- CaGeO3 (I41/a), La on Ca's site, in the growth that favours it most: ML-r2SCAN with HSE06 band edges (remark: further charges may be stable) formation energy with Fermi level in mid gap -0.9 eV
- triclinic Ti6SrO13 (No. 2), Ga_Ti: an ML model of the study of a defect (r2SCAN, against HSE06's band edges) (remark: further charges may be stable) defect's formation energy in mid-gap, under the growth that favours it 0.7 eV
- triclinic SnRbSeS2 (No. 2), V_Se, at the chemical potential limit most favorable to the defect: ML-r2SCAN+rVV10 with HSE06 band edges (remark: further charges may be stable) formation energy with Fermi level in mid gap 0.5 eV
- tetragonal SnAl2ZnAs4 (No. 82), Sr_i: an ML model of the study of a defect (r2SCAN+rVV10, against HSE06's band edges) (remark: further charges may be stable) defect's formation energy in mid-gap, under the growth that favours it 3.4 eV
- hexagonal KCs2Sb (No. 194), Sb_i, at the chemical potential limit most favorable to the defect: ML-r2SCAN with HSE06 band edges (remark: further charges may be stable) formation energy with Fermi level in mid gap 1.3 eV
- InGa3N4 (Cm), Co on In's site: an ML model of the study of a defect (r2SCAN, against HSE06's band edges, with one trapped carrier's self-interaction removed) (remark: further charges may be stable) defect's formation energy in mid-gap, under the growth that favours it 1.3 eV
- Mg4Nb2O9 (P-3c1), Cr on Mg's site, in the growth that favours it most: ML-r2SCAN with HSE06 band edges (remark: further charges may be stable) formation energy with Fermi level in mid gap -0.8 eV
- Zn2TeSe (P-4m2), F on Te's site: an ML model of the study of a defect (r2SCAN+rVV10, against HSE06's band edges, with one trapped carrier's self-interaction removed) (remark: further charges may be stable) defect's formation energy in mid-gap, under the growth that favours it 1.3 eV
- orthorhombic Al4As2O9 (No. 55), Li_As, at the chemical potential limit most favorable to the defect: ML-r2SCAN with HSE06 band edges (remark: further charges may be stable) formation energy with Fermi level in mid gap 2.1 eV
- monoclinic PtZnLa2O6 (No. 14), Sc_La, at the chemical potential limit most favorable to the defect: ML-r2SCAN with HSE06 band edges (remark: further charges may be stable) formation energy with Fermi level in mid gap 1.5 eV
- tetragonal thorium nitride iodide (No. 129), C_N, at the chemical potential limit most favorable to the defect: ML-r2SCAN+rVV10 with HSE06 band edges (remark: further charges may be stable) formation energy with Fermi level in mid gap 0.9 eV
- triclinic CuAg2AsO4 (No. 1), vanadium incorporated on the Cu sublattice, at the chemical potential limit most favorable to the defect: ML-r2SCAN with HSE06 band edges (remark: further charges may be stable) formation energy with Fermi level in mid gap 2.8 eV
- tetragonal V2ZrCaO8 (No. 119), H_i, at the chemical potential limit most favorable to the defect: ML-r2SCAN with HSE06 band edges (remark: further charges may be stable) formation energy with Fermi level in mid gap -0.1 eV
- NiHfS2 (P3m1), interstitial Te: an ML model of the study of a defect (r2SCAN, against HSE06's band edges) (remark: further charges may be stable) defect's formation energy in mid-gap, under the growth that favours it 4.7 eV
- orthorhombic zirconium dioxide (No. 61), Zr_i, at the chemical potential limit most favorable to the defect: ML-r2SCAN with HSE06 band edges (remark: further charges may be stable) formation energy with Fermi level in mid gap 1.4 eV
- wurtz-stannite CdAg2SiS4, Se_S, at the chemical potential limit most favorable to the defect: ML-r2SCAN with HSE06 band edges (remark: further charges may be stable) formation energy with Fermi level in mid gap 0.1 eV
- orthorhombic CdNaAs (No. 62), V_As, at the chemical potential limit most favorable to the defect: ML-r2SCAN+rVV10 with HSE06 band edges (remark: further charges may be stable) formation energy with Fermi level in mid gap 1.0 eV
- orthorhombic Be9C3N2 (No. 71), C_i, at the chemical potential limit most favorable to the defect: ML-r2SCAN with HSE06 band edges (remark: further charges may be stable) formation energy with Fermi level in mid gap 5.1 eV
- monoclinic ScSe2 (No. 12), Sb_Se, at the chemical potential limit most favorable to the defect: ML-r2SCAN with HSE06 band edges (remark: further charges may be stable) formation energy with Fermi level in mid gap 2.4 eV
- triclinic Zn2KPo2 (No. 2), Zr_Po, at the chemical potential limit most favorable to the defect: ML-r2SCAN with HSE06 band edges (remark: further charges may be stable) formation energy with Fermi level in mid gap 3.2 eV
- Cd3TeSe2 (Cc), In on Cd's site, in the growth that favours it most: ML-r2SCAN+rVV10 with HSE06 band edges (remark: further charges may be stable) formation energy with Fermi level in mid gap -0.3 eV
- trigonal Bi2LaLi2Na (No. 164), H_i: an ML model of the study of a defect (r2SCAN+rVV10, against HSE06's band edges) (remark: further charges may be stable) defect's formation energy in mid-gap, under the growth that favours it 1.0 eV
- hexagonal gallium(II) sulfide (No. 194), F_S, at the chemical potential limit most favorable to the defect: ML-r2SCAN+rVV10 with HSE06 band edges (remark: further charges may be stable) formation energy with Fermi level in mid gap 1.7 eV
- tetragonal ZnBe3Si2P8 (No. 141), V_P, at the chemical potential limit most favorable to the defect: ML-r2SCAN with HSE06 band edges (remark: further charges may be stable) formation energy with Fermi level in mid gap 2.3 eV